Estimated by a model fitted to DFT

monoclinic HfO2 in P21/c, O on Hf's site next to interstitial O; ML-estimated HSE06; binding energy (positive means attraction) for (O$_\text{Hf}$-O$_\text{i}$) (q = +2) from O$_\text{Hf}$ (q = +1) + O$_\text{i}$ (q = +1) 1.14 eV
BeO in P6$_{3}$mc, arsenic hopping between interstitial positions, wurtzite, q = +1; ML-predicted r2SCAN; migration barrier 1.26 eV
4H-SiC in P63mc, Sn on C's site next to interstitial O; ML-HSE06; binding energy (positive means attraction) for (Sn$_\text{C}$-O$_\text{i}$) (q = +1) from Sn$_\text{C}$ (q = +1) + O$_\text{i}$ (q = 0) 0.78 eV
A-type La$_{2}$O$_{3}$, nearest-neighbor N$_\text{O}$–W$_\text{La}$ pair; ML-predicted HSE06 (remark: shallow levels aren't counted); (7+/8+) level relative to the valence band maximum 0.71 eV
zinc-blende AlAs in F-43m, Ca on Al's site next to Sn on Al's site; surrogate HSE06; binding energy (positive means attraction) for (Ca$_\text{Al}$-Sn$_\text{Al}$) (q = 0) from Ca$_\text{Al}$ (q = -1) + Sn$_\text{Al}$ (q = +1) 0.34 eV
beta-Ga2O3 in C2/m, Fe on Ga's site next to interstitial C; ML-estimated HSE06; binding energy (positive means attraction) for (Fe$_\text{Ga}$-C$_\text{i}$) (q = +1) from Fe$_\text{Ga}$ (q = 0) + C$_\text{i}$ (q = +1) 0.25 eV
bixbyite In2O3 in Ia-3, Be on In's site next to P on In's site; ML-HSE06 (remark: shallow levels aren't counted); (+/2+) level relative to the valence band maximum 0.78 eV
c-Si, nearest-neighbor P$_\text{Si}$–H$_\text{i}$ pair; ML-predicted HSE06 (remark: shallow levels aren't counted); (0/2+) level's depth below the conduction band minimum 1.06 eV
diamond (C), nearest-neighbor Si$_\text{C}$–N$_\text{i}$ pair; ML-predicted HSE06; binding energy (positive means attraction) for Fermi energy at mid-gap 0.29 eV
hexagonal GaN, nearest-neighbor Y$_\text{Ga}$–Cl$_\text{i}$ pair; ML-predicted HSE06; binding energy (positive means attraction) for neutral defects 0.47 eV
wurtzite ZnO in P63mc, C on Zn's site next to interstitial H; estimated HSE06; binding energy (positive means attraction) for (C$_\text{Zn}$-H$_\text{i}$) (q = +3) from C$_\text{Zn}$ (q = +2) + H$_\text{i}$ (q = +1) 0.22 eV
alpha-Al$_{2}$O$_{3}$, nearest-neighbor Nb$_\text{Al}$–Fe$_\text{i}$ pair; ML-predicted HSE06; binding energy (positive means attraction) for (Nb$_\text{Al}$-Fe$_\text{i}$) (q = +4) from Nb$_\text{Al}$ (q = +2) + Fe$_\text{i}$ (q = +2) -1.3 eV
InGaZnO4 in P2/m, Cd on Ga's site next to Mg on Zn's site, an ordered alloy; ML-predicted HSE06; binding energy (positive means attraction) for (Cd$_\text{Ga}$-Mg$_\text{Zn}$) (q = 0) from Cd$_\text{Ga}$ (q = 0) + Mg$_\text{Zn}$ (q = 0) 0.03 eV
β-Si$_{3}$N$_{4}$ in P6$_{3}$/m, nearest-neighbor C$_\text{N}$–K$_\text{i}$ pair; ML-HSE06; binding energy (positive means attraction) for (C$_\text{N}$-K$_\text{i}$) (q = +1) from C$_\text{N}$ (q = 0) + K$_\text{i}$ (q = +1) 0.16 eV
SnO in P4/nmm, lanthanum hopping between interstitial positions, tetragonal, q = +3; ML-estimated r2SCAN; migration barrier 1.06 eV
anatase TiO2 in I41/amd, Nb on Ti's site next to Sn on Ti's site; estimated HSE06; binding energy (positive means attraction) for Fermi energy at mid-gap -0.02 eV
zinc-blende GaSb in F-43m, C on Sb's site next to interstitial Cr; ML-estimated HSE06; binding energy (positive means attraction) for (C$_\text{Sb}$-Cr$_\text{i}$) (q = +1) from C$_\text{Sb}$ (q = -1) + Cr$_\text{i}$ (q = +2) 0.65 eV
AlN in P6$_{3}$mc, lutetium hopping between interstitial positions, wurtzite, q = +3; estimated r2SCAN; migration barrier 1.51 eV
ZrO$_{2}$ in P4$_{2}$/nmc, silver hopping between interstitial positions, tetragonal, q = +2; surrogate r2SCAN; migration barrier 1.86 eV
diamond-cubic Ge, antimony at a substitutional site adjacent to vanadium at an interstitial site; ML-estimated HSE06 (remark: shallow levels aren't counted); (+/2+) level relative to the valence band maximum 0.38 eV
LaAlO$_{3}$ in R$\bar{3}$c, sulfur hopping between interstitial positions, rhombohedral, q = 0; ML-estimated r2SCAN; migration barrier 1.25 eV
h-BN in P6$_{3}$/mmc, oxygen at an interstitial site adjacent to vanadium at an interstitial site; ML-HSE06; binding energy (positive means attraction) for (O$_\text{i}$-vanadium$_\text{i}$) (q = +1) from O$_\text{i}$ (q = 0) + vanadium$_\text{i}$ (q = +1) 3 eV
Au in Fm$\bar{3}$m, fluorine hopping between interstitial positions, fcc; ML-predicted r2SCAN; migration barrier 0.35 eV
α-quartz SiO2 in P3221, F on O's site next to Zn on Si's site; ML-estimated HSE06; binding energy (positive means attraction) for neutral defects 6.48 eV